# Neural-network predictions for materials that may not exist (not calculations)

We ran ML-DFT-r2SCAN on amorphous Ge17Ga10Te55Se18 (remark: a learned potential made the glass) and found that its static dielectric constant is 21.8.
We ran ML-DFT-PBEsol on Ti₅Ag₂C₃ (#166) and found that its predicted band gap is 0.00 eV.
We ran ML-DFT-r2SCAN on La₃Ni₂B₄ (#189) and found that its shear modulus is 40.8 GPa.
We ran ML-r2SCAN+rVV10 on Cs2Br2Cl (P-421m) and found that its hole mass is 7.3 m_e.
We ran ML-DFT-r2SCAN on a-Zn-Al-O-N (cation ratio Zn:Al = 57:43, N/(N+O) = 0.24) (remark: a learned potential made the glass) and found that its static dielectric constant is 11.0.
We ran ML-r2SCAN+rVV10 on I4/mmm TiGa₃ (101) on top of P6̄2m tantalum nitride (101̄0) (remark: this method failed a lab check) and found that its work of separation is 3.64 J/m².
When amorphous Al0.6Si0.4O0.91C0.39 on GaN is calculated with ML-r2SCAN with hybrid band edges (remark: a learned potential made the glass; this method failed a lab check), the electron barrier is 2.76 eV.
We ran ML-r2SCAN+rVV10 with HSE06 band edges on Pmc2₁ AlInN₂ (010) [wurtzite (10-10)] deposited on P6₃/mmc YCuO₂ (101̄0) and found that its valence offset (film less substrate) is -0.21 eV.
We ran ML-DFT-HSE06 on Ba₂Ge₃Se₈ (#12) and found that its predicted band gap is 1.26 eV.
When Cr₃Rh₁₂In (#123) is calculated with ML-DFT-r2SCAN, the formation energy is -0.13 eV per atom.
When GeSiS₃ (#4) is calculated with ML-r2SCAN+rVV10, the hole mass is 1.34 m_e.
When bilayer CoPtTe4 is calculated with ML-r2SCAN+rVV10 (remark: this method failed a lab check), the work of separation is 0.720 J/m².
When hydrogen at an interstitial site in K₂Cu₃AlTe₄ (#21) is calculated with an ML model of the study of a defect (r2SCAN, against HSE06's band edges) (remark: further charges may be stable), the defect's formation energy in mid-gap, under the growth that favours it is 1.40 eV.
When Mg₂Al₂O₅ (#20) is calculated with ML-DFT-r2SCAN, the electronic permittivity by r2SCAN is 2.99.
When FeNiAs2 (P4/mmm) is calculated with ML-DFT-PBEsol, the phonon-limited resistivity at 300 K is 18.1 μΩ cm.
We ran ML-DFT-HSE06 on hydrogen at an interstitial site in SnO₂ (#136) (remark: further charges may be stable) and found that its transition level above valence band (+1/0) is 2.84 eV.
We ran ML-r2SCAN+rVV10 on CaMgGa₂PN₅ (#2) and found that its predicted band gap is 2.83 eV.
We ran ML-r2SCAN+rVV10 on phosphorene monolayer on a ruthenium (101̄1) electrode and found that its unrelaxed work of separation is 4.95 J/m².
We ran ML-DFT-r2SCAN on Y₃Ag₄Ge₄ (#71) and found that its predicted band gap is 0.00 eV.
We ran ML-r2SCAN+rVV10 on BiAlF₄ (#15) and found that its hole mass is 1.02 m_e.
When c-BN (001) contacted by La₃S₄ is calculated with ML-DFT-r2SCAN, the interface energy is 3.65 J/m².
We ran ML-DFT-r2SCAN on the KSr₃Mo₄O₁₂(311) surface (#51) and found that its surface energy is 1.37 J/m².
When the P_Al–Al_P double antisite in AlP₃O₉ (#165) (charge: 0) is calculated with ML-DFT-r2SCAN, the energy to exchange two nearby atoms is 3.76 eV.
When Sc₅Ni₃Ag₆Sb₄Pd₂ (#160) is calculated with ML-DFT-r2SCAN, the predicted band gap is 0.00 eV.